crystal & symmetry & case & functional & remark & result \\
\hline
amorphous P15As7Se78 & - & - & ML-r2SCAN+rVV10 & a learned potential made the glass & tensile modulus 14 GPa \\
Bi2LaO4Se & P1, triclinic & - & ML-PBEsol & - & formation energy per atom -1.7 eV per atom \\
K3BSe3 & P63/m, hexagonal & (11-20) face, from the bulk band edges & ML-r²SCAN & - & E_vac − E_VBM 3.6 eV \\
Ta2Ac3O2N5 & Pna21, orthorhombic & v(N) & ML-r2SCAN with HSE06 band edges & further charges may be stable & charge-state transition level (1+/0) referenced to the VBM 2.0 eV \\